HTcO4; ML-estimated refractive index; 1.87
Properties of Na2Ni2S3O12
ML-estimated refractive index n: 1.57
entry: LiSmP2H4CO7 | ML-estimated index of refraction | 1.7
Hi all, just a reminder that the ML-estimated optical refractive index of Mg2O8Si2Ti is 1.8.